These calculated values have been blurred a little, so none is exact

| compound | symmetry | case | functional | remark | result |
|---|---|---|---|---|---|
| monoclinic HfO2 | - | Ta on Hf's site next to interstitial H | approximate HSE06 | - | binding energy of the complex formed via Ta_Hf(+1) + H_i(+1) → Ta_Hf–H_i(+2) -0.18 eV |
| α-Al2O3 | - | complex of carbon on the aluminum site and a vacant oxygen site | approximate HSE06 | C_Al–v_O(-4) can rearrange into a lower defect; C_Al–v_O(-4) may not be converged; C_Al–v_O can rearrange into a lower defect; the host may rearrange around C_Al–v_O(-4); the host may rearrange around C_Al(-3) | binding energy of the pair in charge state -4 2.22 eV |
| Y2O3 | Ia-3 | Be_Y with a neighbouring V_Y in charge state -4, bixbyite | approximate r2SCAN | The guest and the vacancy have formal charges of one sign, so they may repel, and be kept together only by the definition | hopping barrier for long-range diffusion (in all three dimensions) 2.25 eV |
| 4H-SiC | - | P-on-Si substitution and substitutional C on the Si site side by side | approximate HSE06 | - | binding energy (positive if they attract) (C_Si(0) + P_Si(+1) + 2 e⁻ → C_Si–P_Si(-1)) 0.16 eV |